{"formula": "HfO2 (110) (Fm-3m)/CaS (100) (Fm-3m) stack", "xc": "ML-r2SCAN+rVV10", "remark": "this method failed a lab check", "ideal work of separation [J m⁻²]": 0.93}
{"formula": "Bi2Al4O9 (100) (Pbam)/Si2N2O (100) (Cmc21) stack", "xc": "ML-r2SCAN+rVV10", "remark": "this method failed a lab check", "ideal work of separation [J m⁻²]": 1.32}
{"formula": "KF (100) (Fm-3m)/Ca4P2O (001) (I4/mmm) stack", "xc": "ML-r2SCAN+rVV10", "remark": "this method failed a lab check", "ideal work of separation [J m⁻²]": 0.54}
{"formula": "Ca2Ge (001) (Pnma)/MgS (100) (Fm-3m) stack", "xc": "ML-r2SCAN+rVV10", "remark": "this method failed a lab check", "ideal work of separation [J m⁻²]": 0.66}
{"formula": "Immm V3B4(001) on R-3c LaAlO3(01-12), fit 3", "xc": "ML-r2SCAN+rVV10", "remark": "this method failed a lab check", "ideal work of separation [J m⁻²]": 1.90}
{"formula": "Mn3Ga (112) (I4/mmm)/SrAgP (10-12) (P63/mmc) stack", "xc": "ML-r2SCAN+rVV10", "remark": "this method failed a lab check", "ideal work of separation [J m⁻²]": 1.76}
{"formula": "SrCl2 (111) (Fm-3m)/K2O (111) (Fm-3m) stack", "xc": "ML-r2SCAN+rVV10", "remark": "this method failed a lab check", "ideal work of separation [J m⁻²]": 0.13}
{"formula": "Bi4Se3 (0001) (R-3m)/HfO2 (011) (Pbca) stack", "xc": "ML-r2SCAN+rVV10", "remark": "this method failed a lab check", "ideal work of separation [J m⁻²]": 0.51}
{"formula": "ScSi (010) (Cmcm)/MnGa (001) (P4/mmm) stack", "xc": "ML-r2SCAN+rVV10", "remark": "this method failed a lab check", "ideal work of separation [J m⁻²]": 2.72}
{"formula": "Zr5Ge3 (10-10) (P63/mcm)/Sn (110) (I41/amd) stack", "xc": "ML-r2SCAN+rVV10", "remark": "this method failed a lab check", "ideal work of separation [J m⁻²]": 2.75}
{"formula": "Pd3S (001) (Cmcm)/BaBr2 (101) (Pnma) stack", "xc": "ML-r2SCAN+rVV10", "remark": "this method failed a lab check", "ideal work of separation [J m⁻²]": 0.84}
{"formula": "Im-3m W(110) on P-62m CaAgAs(0001)", "xc": "ML-r2SCAN+rVV10", "remark": "this method failed a lab check", "ideal work of separation [J m⁻²]": 2.31}